Approximate values: calculated results with some random noise added.

Modelling C in place of Si at the interface of GaP on Si(001) (1.69×10¹⁴ per cm²) with approximate r²SCAN, one finds that the energy at the substitutional site in the third Si atomic layer relative to the main interface site is 0.50 eV.
For reference, the approximate HSE06 pairing energy (positive means attraction) for Zn$_\text{Ga}$ (q = -1) + Zn$_\text{Ga}$ (q = -1) → (Zn$_\text{Ga}$–Zn$_\text{Ga}$) (q = -2) for a pair made of a zinc dopant on a gallium site and a zinc dopant on a gallium site (ZnGa–ZnGa) in AsGa is about 0.15 eV.
The ΔE$_{m}$ for 3D migration that approximate HSE06 assigns to silicon-vacancy-assisted migration of silicon-site bismuth in cubic CSi (F$\bar{4}$3m, #216, 3C, -1 charge state, unpaired electrons: 2) (remark: The final single points moved r2SCAN's barrier by +0.19 eV, so it depends on the k-points, or on which electronic state a run finds; At the lowest form or the saddle a carrier is only weakly bound, and spreads over much of the supercell; In HSE06 the form with 0 unpaired electrons is 0.09 eV lower, and its own barrier is 4.93 eV) is 4.84 eV.
We consider a pair made of a native oxygen interstitial and a titanium dopant on a zirconium site (O$_\text{i}$–Ti$_\text{Zr}$) in monoclinic O$_{2}$Zr (P2$_{1}$/c, #14), for which the approximate HSE06 (0/-2) level's depth below the conduction band minimum is about 3.4 eV.
If approximate HSE06 is used for a pair made of a lithium interstitial and a beryllium dopant on a gallium site (Li$_\text{i}$–Be$_\text{Ga}$) in AsGa, the resulting pairing energy (positive means attraction) for neutral pair from neutral constituents is about 1.40 eV.
With exchange and correlation described by approximate HSE06, the pairing energy (positive means attraction) for neutral pair from neutral constituents for a pair made of a strontium dopant on a lanthanum site and a calcium dopant on a lanthanum site (SrLa–CaLa) in rhombohedral AlLaO$_{3}$ (R$\bar{3}$c, #167) is 0.5 eV.
Within the approximate HSE06 approximation, the pairing energy (positive means attraction) for neutral pair from neutral constituents for a vacancy of La next to interstitial H in rhombohedral LaAlO3 (R-3c) (remark: the host may rearrange around v_La–H_i(0)) takes the value 6.83 eV.
Approximate r²SCAN predicts the [0 1 0] migration barrier for Mo migration by the interstitial mechanism in Al2O3 (C2/m, θ-phase, charge +2, unpaired electrons: 2) to be 1.16 eV.
For interfacial C occupying As or P lattice sites in the In$_{0.5}$Ga$_{0.5}$P/GaAs(001) heterostructure (1.56×10¹⁴ atoms/cm²), the dopant energy at the interface relative to that in bulk In$_{0.5}$Ga$_{0.5}$P expected from approximate r²SCAN is about -0.22 eV.
Result for zirconium-vacancy-assisted migration of zirconium-site yttrium in monoclinic O$_{2}$Zr (P2$_{1}$/c, #14, monoclinic, -5 charge state) (remark: The guest and the vacancy have formal charges of one sign, so they may repel, and be kept together only by the definition), approximate r²SCAN level, [0 0 1] migration barrier: about 2.2 eV.
Turning to a pair made of a hydrogen interstitial and a fluorine dopant on an oxygen site (H$_\text{i}$–F$_\text{O}$) in baddeleyite (O$_{2}$Zr), the approximate HSE06 (+2/0) level's depth below the conduction band minimum amounts to about 1.43 eV.
Applied to a pair made of a hydrogen interstitial and a chlorine dopant on a tellurium site (H$_\text{i}$–Cl$_\text{Te}$) in TeZn, approximate HSE06 gives the (+2/0) level relative to the valence band maximum as 0.33 eV.
Approximate HSE06 pairing energy (positive means attraction) for Fermi level in the middle of the gap for a pair made of a hydrogen interstitial and substitutional antimony (H$_\text{i}$–Sb$_\text{Si}$) in Si: about 0.6 eV.
